These calculated values have been blurred a little, so none is exact

{"formula": "monoclinic zirconia", "sg": "P2_1/c", "case": "substitutional Ge on the Zr site adjacent to substitutional Ge on the Zr site", "xc": "approximate HSE06 hybrid DFT", "binding energy for Ge_{Zr} (q = 0) + Ge_{Zr} (q = +1) → (Ge_{Zr}–Ge_{Zr}) (q = +1) (positive = bound) [eV]": 0.96}
{"formula": "silicon (Si)", "case": "substitutional C adjacent to substitutional Al", "xc": "approximate HSE06 hybrid DFT", "binding energy for Al_{Si} (q = -1) + C_{Si} (q = 0) → (Al_{Si}–C_{Si}) (q = -1) (positive = bound) [eV]": 0.56}